Surrogate-model predictions

compound; theory; remark; result
tetragonal CuAl2 (101)/cubic TiIr3 (100) interface; ML-estimated r²SCAN+rVV10; -; work of separation (WoS) 5.07 J/m^2
tetragonal SrGa4 (112)/tetragonal InGaAs2 (100) [zincblende (110)] interface; ML-estimated r²SCAN+rVV10; this method failed a lab check: work of separation; work of separation (WoS) 1.13 J/m^2
tetragonal Hf5Te4 (110)/monoclinic CaAl4O7 (110) interface; ML-estimated r²SCAN+rVV10; this method failed a lab check: work of separation; work of separation (WoS) 1.33 J/m^2
hexagonal BaAg5 (11-21)/cubic MgAg (100) interface; ML-estimated r²SCAN+rVV10; -; work of separation (WoS) 1.82 J/m^2
Fm-3m Co(100) on Cmc21 Ca3Ti2O7(100); ML-estimated r²SCAN+rVV10; this method failed a lab check: work of separation; work of separation (WoS) 0.95 J/m^2
tetragonal SrGa4 (101)/hexagonal Ni3N (10-11) interface; ML-estimated r²SCAN+rVV10; -; work of separation (WoS) 3.91 J/m^2
monoclinic CuNbO3 (110)/tetragonal Bi2O2Te (101) interface; ML-estimated r²SCAN+rVV10; -; work of separation (WoS) 0.6 J/m^2
cubic Ni3Ge (100)/orthorhombic SrZrO3 (010) interface; ML-estimated r²SCAN+rVV10; this method failed a lab check: work of separation; work of separation (WoS) 2.28 J/m^2
orthorhombic Cr3C2 (001)/monoclinic ZrSe3 (001) interface; ML-estimated r²SCAN+rVV10; this method failed a lab check: work of separation; work of separation (WoS) 2.08 J/m^2
cubic Li2S (110)/cubic ZnAl2S4 (110) interface; ML-estimated r²SCAN+rVV10; -; work of separation (WoS) 0.59 J/m^2
cubic NdHg (100)/cubic GaP (110) interface; ML-estimated r²SCAN+rVV10; this method failed a lab check: work of separation; work of separation (WoS) 2.2 J/m^2
orthorhombic ZrGe (001)/cubic BAs (111)A interface; ML-estimated r²SCAN+rVV10; this method failed a lab check: work of separation; work of separation (WoS) 1.94 J/m^2
orthorhombic BaBr2 (001)/orthorhombic ThS2 (001) interface; ML-estimated r²SCAN+rVV10; -; work of separation (WoS) 0.58 J/m^2
Fm-3m ZrB12(100) on Fd-3m Bi2Ir2O7(100); ML-estimated r²SCAN+rVV10; -; work of separation (WoS) 2.71 J/m^2
P-4m2 AlGaAs2(100) [zincblende (110)] on Cmce LaOS(111); ML-estimated r²SCAN+rVV10; -; work of separation (WoS) 0.51 J/m^2
hexagonal Ti (10-11)/W (100) (Pm-3n) interface; ML-estimated r²SCAN+rVV10; -; work of separation (WoS) 5.68 J/m^2
hexagonal LaCu2 (10-10)/orthorhombic V2B3 (111) interface; ML-estimated r²SCAN+rVV10; -; work of separation (WoS) 3.05 J/m^2
P63/mmc AlTi4N3(0001) on P42/mnm MoO2(001); ML-estimated r²SCAN+rVV10; -; work of separation (WoS) 4.15 J/m^2
P63/mmc Ti(0001) on Pnma Sn2S3(101); ML-estimated r²SCAN+rVV10; this method failed a lab check: work of separation; work of separation (WoS) 2.5 J/m^2
hexagonal LaZn5 (11-21)/cubic BAs (100) interface; ML-estimated r²SCAN+rVV10; this method failed a lab check: work of separation; work of separation (WoS) 2.19 J/m^2
rhombohedral LaCuO3 (11-20)/rhombohedral AgScO2 (0001) interface; ML-estimated r²SCAN+rVV10; this method failed a lab check: work of separation; work of separation (WoS) 1.35 J/m^2
cubic SrTl (111)/orthorhombic SrZnO2 (001) interface; ML-estimated r²SCAN+rVV10; this method failed a lab check: work of separation; work of separation (WoS) 1.44 J/m^2
interface between V (110) and rock salt-type KBr (001); ML-estimated r²SCAN+rVV10; this method failed a lab check: a work of adhesion's change between two substrates; interfacial cleavage energy 0.49 J/m^2
tetragonal Zr3Te (110)/cubic V3Sb (110) interface; ML-estimated r²SCAN+rVV10; -; work of separation (WoS) 4.61 J/m^2
hexagonal YSF (0001)/trigonal SrZn2P2 (0001) interface; ML-estimated r²SCAN+rVV10; -; work of separation (WoS) 0.82 J/m^2
orthorhombic ScSi (001)/tetragonal MgH2 (100) interface; ML-estimated r²SCAN+rVV10; this method failed a lab check: work of separation; work of separation (WoS) 1.13 J/m^2
P6/mmm YCo5(10-10) on P4/nmm NdOCl(001); ML-estimated r²SCAN+rVV10; this method failed a lab check: work of separation; work of separation (WoS) 0.77 J/m^2
tetragonal Sr2Nb5O9 (001)/orthorhombic V3B4 (001) interface; ML-estimated r²SCAN+rVV10; -; work of separation (WoS) 4.44 J/m^2
cubic YPt3 (110)/cubic AgCl (110) interface; ML-estimated r²SCAN+rVV10; this method failed a lab check: work of separation; work of separation (WoS) 2.4 J/m^2
interface between Os (0001) and Co2Si-type Ni2Si (101); ML-estimated r²SCAN+rVV10; this method has passed no lab check, and failed one on pairs that react; interfacial cleavage energy 4.79 J/m^2
orthorhombic FeB (001)/orthorhombic NdScO3 (001) interface; ML-estimated r²SCAN+rVV10; this method failed a lab check: work of separation; work of separation (WoS) 1.69 J/m^2
P63/mmc Os(10-10) on Im-3m Fe(110); ML-estimated r²SCAN+rVV10; -; work of separation (WoS) 5.16 J/m^2